Machine-learning estimates, not calculations

orthorhombic ScGe(111) deposited on orthorhombic NdGaO3(001) was studied in ML-predicted r2SCAN+rVV10 (remark: this method failed a lab check: work of separation), where its work of separation equals 1.9 J/m2.
Within ML-predicted r2SCAN+rVV10, tetragonal Sn(110) deposited on bcc Na(100) is found to have a work of separation of 1.1 J/m2.
Within ML-predicted r2SCAN+rVV10, bcc Na(110) deposited on cubic ZnS(110) (remark: this method failed a lab check: work of separation) is found to have a work of separation of 0.5 J/m2.
orthorhombic Ta3S2(010) deposited on cubic GaP(110) was studied in ML-predicted r2SCAN+rVV10 (remark: this method failed a lab check: work of separation), where its work of separation equals 0.3 J/m2.
B27-TiB(001) deposited on tetragonal AgGaS2(110) was studied in ML-predicted r2SCAN+rVV10 (remark: this method failed a lab check: work of separation), where its work of separation equals 2.6 J/m2.
Within ML-predicted r2SCAN+rVV10, L12 VIr3(110) deposited on tetragonal Mo5Si3(101) is found to have a work of separation of 4.9 J/m2.
ruthenium diboride-type OsB2(110) with a Li(110) overlayer was studied in ML-predicted r2SCAN+rVV10 (remark: this method has passed no lab check, and failed one on pairs that react), where its work of separation equals 2.7 J/m2.
Within ML-predicted r2SCAN+rVV10, tetragonal CuInS2(101) deposited on orthorhombic SrGd2O4(001) is found to have a work of separation of 0.8 J/m2.